# ML estimates for possibly hypothetical materials

1. OsSc$_2$Ba$_3$O$_9$ (P-3m1, trigonal): ML-r2SCAN meta-GGA figure of merit ρ$_{0λ}$ 59.3 ×10⁻¹⁶ Ω m²